ML estimates for known or invented materials

Mg2GaSbN4 [Pmn21], Mo on Ga's site by ML-r2SCAN, against HSE06's band edges -> depth of the defect's deepest level from the nearer band edge 0.9 eV
CdAl2SiAs4 [I-42m], interstitial Au by ML-r2SCAN+rVV10, against HSE06's band edges -> depth of the defect's deepest level from the nearer band edge 0.47 eV